Estimates, from a fitted model

# ML-estimated static dielectric constant
Ba4V2MoO12 12
SrZr(GeS3)3 12
Al5Ag3O9 9
NdYO3 22
MoCa3Nb8O25 33
YAl(FeO3)2 [R-3] 18
HNiO4V 8
YTiNbO6 25
HoVRuO6 15
Na2MoSO6 6.9
Yb0.56Fe1.44O3 19
F (fluorine) 2.8
IBi3O8 32
Ti0.25Si0.25Hf0.25Sn0.25S1.6Te0.4 24
Ca2MgGe2O7 13
Na2Yb3Co2As3O16 11